Estimated by a model fitted to DFT

{"formula": "wurtzite AlN", "sg": "P63mc", "case": "Mn_Al-Zn_Al pair", "xc": "estimated HSE06", "remark": "shallow levels aren't counted", "+1/0 thermodynamic level below the CBM [eV]": 4.5}
{"formula": "C-type Y2O3", "case": "1NN complex of Mn occupying one Y site with one Ba atom in place of a host Y atom", "xc": "ML-estimated HSE06", "remark": "shallow levels aren't counted", "depth of the -2/-3 level below the CBM [eV]": 0.04}
{"formula": "polar orthorhombic HfO2", "case": "Na_Hf-Ti_Hf pair", "xc": "ML-predicted HSE06", "remark": "shallow levels aren't counted", "CBM-referenced depth of ε(0/-1) [eV]": 5.14}
{"formula": "β-Ga2O3", "case": "Cl at an O site paired with an extra, interstitial Ni atom", "xc": "ML-predicted HSE06", "remark": "shallow levels aren't counted", "transition level below conduction band (+2/+1) [eV]": 1.37}
{"formula": "GaN", "case": "complex of a substitutional Mn impurity at the Ga site and the vanadium interstitial", "xc": "surrogate HSE06", "remark": "shallow levels aren't counted", "(+1/+2) defect level below the bottom of the conduction band [eV]": 1.88}